Approximate values from a learned model

Calculations on the Al2SeO2 (10-11) surface (space group P61, hexagonal) with ML-r2SCAN meta-GGA yield a surface energy of 0.99 J/m².
With ML-DFT (PBEsol), we obtain for the HfWTe (102) surface (space group P4/nmm, tetragonal) a surface energy of 1.07 J/m².
Calculations on the (100) surface of Eu2Y (space group I4/mmm) with ML-r2SCAN meta-GGA yield a surface energy of 0.64 J/m².
With ML-r2SCAN meta-GGA, we obtain for the HfMgN2 (110) surface (space group Pna21, orthorhombic) a surface energy of 1.92 J/m².